Estimated by a model fitted to DFT

ML-predicted HSE06 predicts that the nearest-neighbour pair of Mn at an interstitial site and the Si-on-Hf substitution in o-HfO2 (space group Pca21) (remark: shallow levels aren't counted) has a +2/+1 charge-state transition energy above the VBM of 2.92 eV.